Surrogate-model predictions

{"compound": "beta-Si3N4", "system": "vacancy left by a missing Si atom immediately neighbouring the Li_Si substitutional defect", "method": "ML-HSE06", "binding energy (positive if they attract) (Li_Si(-1) + v_Si(-2) → Li_Si–v_Si(-3)) [eV]": 0.49}
{"compound": "monoclinic ZrO2", "space_group": "P21/c", "system": "complex of chlorine in place of one oxygen atom and iodine at an oxygen site", "method": "estimated HSE06", "pair binding energy (Cl_O(-1) + I_O(-1) → Cl_O–I_O(-2)) [eV]": 0.6}
{"compound": "monoclinic HfO2", "space_group": "P21/c", "system": "complex of a C atom occupying an O site and a Be interstitial", "method": "ML-estimated HSE06", "binding energy (positive if they attract) (C_O(-2) + Be_i(+2) → C_O–Be_i(0)) [eV]": 2.5}
{"compound": "Si", "space_group": "Fd-3m", "system": "interstitially diffusing Ru in the +1 charge state, diamond-cubic", "method": "ML-r2SCAN", "migration energy [eV]": 0.97}
{"compound": "diamond-cubic Ge", "system": "Co on Ge's site next to O on Ge's site", "method": "estimated HSE06", "remark": "shallow levels aren't counted", "location of ε(0/-1) above the valence band edge [eV]": 0.51}
{"compound": "ceria (CeO2)", "space_group": "Fm-3m", "system": "first-neighbour pair formed by one F atom in an interstitial position and the Ti_Ce substitutional defect", "method": "surrogate HSE06", "energy released by the reaction Ti_Ce(+1) + F_i(0) → Ti_Ce–F_i(+1) [eV]": 0.85}
{"compound": "InGaZnO4", "space_group": "P2/m", "system": "complex of oxygen at an indium site and zirconium replacing an indium atom, an ordered alloy", "method": "estimated HSE06", "remark": "shallow levels aren't counted", "+1/0 thermodynamic level (from VBM) [eV]": 1.94}
{"compound": "bixbyite In2O3", "system": "nearest-neighbour pair of W at a site normally held by In and B substituting for In", "method": "ML-HSE06", "reaction energy gain for B_In(0) + W_In(+3) → B_In–W_In(+3) [eV]": 0.6}